compound; symmetry; theory; absorptance averaged over the solar spectrum in the opaque limit [%]
BaCu4P2; R-3m; ML-r²SCAN; 57.4
B4MnNi2Sc4; C2/m, monoclinic; ML-r²SCAN; 46.4
SrSbF; P21/m; ML-r²SCAN+rVV10; 45.2
Co3LaRh8; R3m, rhombohedral; ML-r²SCAN; 28.4
Ag5Al2Ga2; C2/m; ML-r²SCAN; 24.2
BaPd4Y3; Cmmm, orthorhombic; ML-r²SCAN+rVV10; 44.3
Ir2Ni3; R-3m, rhombohedral; ML-r²SCAN; 25.3
Pt4Cu3Ga; I4/mmm; ML-r²SCAN; 35.8
B4Ni3Ti; Pmm2, orthorhombic; ML-r²SCAN; 44.1
Ca5Ir9Sn3Sr5; P-4, tetragonal; ML-r²SCAN; 47.2
GeMn3Zr; Pm-3m, cubic; ML-r²SCAN; 42.5
CuPd2Zn3; P4/mmm, tetragonal; ML-r²SCAN; 25.0
Mg2Pt3Si2; C2/m, monoclinic; ML-r²SCAN; 41.6
C4IrSc5Sr2; P-31m, trigonal; ML-r²SCAN; 57.0
Ca3La2Ru2; C2/m, monoclinic; ML-r²SCAN; 43.9
AuCa10Ge2In8Mg3; Cmcm, orthorhombic; ML-r²SCAN; 40.3
B2CuLa; Cmcm, orthorhombic; ML-r²SCAN; 47.7
Cu2Te3; R-3c; ML-r²SCAN; 31.0
Li2Ca2In7Ga7Rh2; Cmmm; ML-r²SCAN; 31.3
Br2Ta2V; P-3m1, trigonal; ML-r²SCAN; 58.3
GeLa2Sn; Amm2, orthorhombic; ML-r²SCAN; 52.8
Ir3La2PtSn4; R-3m, rhombohedral; ML-r²SCAN; 43.3
Ca6Pt2Rh27Ti; C2, monoclinic; ML-r²SCAN; 27.9
AlCsCuGaScY; P4/nmm, tetragonal; ML-r²SCAN; 49.3